Surrogate-model predictions

Q: What does surrogate DFT (r2SCAN) give for v_Hf-mediated Cu_Hf diffusion in HfO2 in P21/c (monoclinic, 6- charge state)?
A: The migration barrier is 2.4 eV.

Q: What does surrogate hybrid DFT (HSE06) give for the complex formed by Al substituting for Si and F substituting for C in 4H-SiC in P63mc?
A: The binding energy for Al_Si[−1] + F_C[+1] ⇌ (Al_Si–F_C)[0] (isolated defects minus complex) is 1.39 eV.